Surrogate-model predictions

compound; method; remark; result
I4/mmm ZrAl3(001) on Aem2 Bi2TeO5(100); ML-predicted r²SCAN+rVV10; this method failed a lab check: work of separation; ideal work of separation (W_sep) 1.01 J m⁻²
CrSi2-type NbGe2(10-11)/rhombohedral NaNO3(10-14); ML-predicted r²SCAN+rVV10; this method failed a lab check: work of separation; ideal work of separation (W_sep) 0.64 J m⁻²
hexagonal Tc(10-10)/cubic LiI(110); ML-predicted r²SCAN+rVV10; this method failed a lab check: work of separation; ideal work of separation (W_sep) 0.77 J m⁻²
wolframite-type ZnWO4(010)/rhombohedral AlF3(01-12); ML-predicted r²SCAN+rVV10; -; ideal work of separation (W_sep) 0.88 J m⁻²
orthorhombic FeB(110)/α-Al(100); ML-predicted r²SCAN+rVV10; -; ideal work of separation (W_sep) 2.7 J m⁻²
face-centered cubic Ni(110)/tetragonal Cr5B3(101); ML-predicted r²SCAN+rVV10; -; ideal work of separation (W_sep) 4.91 J m⁻²
cubic MgSe(100)/cubic KCl(100); ML-predicted r²SCAN+rVV10; -; ideal work of separation (W_sep) 0.25 J m⁻²
Fm-3m Pt(100) on Fm-3m PbTe(110); ML-predicted r²SCAN+rVV10; this method failed a lab check: work of separation; ideal work of separation (W_sep) 2.17 J m⁻²
high-temperature BaGeO3(001)/orthorhombic Sr3P4(010); ML-predicted r²SCAN+rVV10; -; ideal work of separation (W_sep) 0.65 J m⁻²
CuPd(110) in contact with Y-terminated aluminium diboride-structured YB2(11−21); ML-predicted r²SCAN+rVV10; this method has passed no lab check, and failed one on pairs that react; separation work 2.91 J m⁻²
cubic ScSe(100)/half-Heusler DyNiSb(100); ML-predicted r²SCAN+rVV10; this method failed a lab check: work of separation; ideal work of separation (W_sep) 1.48 J m⁻²
cubic MgPd(110)/face-centered cubic Pt(110); ML-predicted r²SCAN+rVV10; -; ideal work of separation (W_sep) 3.59 J m⁻²
face-centered cubic Ag(110)/orthorhombic Na2PtO2(011); ML-predicted r²SCAN+rVV10; this method failed a lab check: work of separation; ideal work of separation (W_sep) 0.72 J m⁻²
P31c Si3N4(10-10) on Pm-3m ScF3(110); ML-predicted r²SCAN+rVV10; -; ideal work of separation (W_sep) 2.32 J m⁻²
tetragonal NbP(001)/monoclinic Pt5Se4(001); ML-predicted r²SCAN+rVV10; -; ideal work of separation (W_sep) 3.01 J m⁻²
rhombohedral RbLaSe2(10-14)/rhombohedral GaBO3(10-11); ML-predicted r²SCAN+rVV10; -; ideal work of separation (W_sep) 1.11 J m⁻²